Properties predicted by machine learning

1. ZnRh2Sc6 (No. 71), V(Rh)× center, Rh-rich conditions: ML-DFT-r2SCAN ΔEf 2.70 eV
2. YAg3O6 (Cmmm), neutral O vacancy, O-rich: ML-DFT-r2SCAN ΔEf 0.98 eV